Surrogate-model predictions

Compound & Method & W_sep [J/m2] \\
\hline
hexagonal NbN(10-10) on rhombohedral NiS(11-20) & ML-r²SCAN+rVV10 & 0.95 \\
monoclinic Pt5Se4(001) on hexagonal Zr5Ge3(10-10) & ML-r²SCAN+rVV10 & 3.23 \\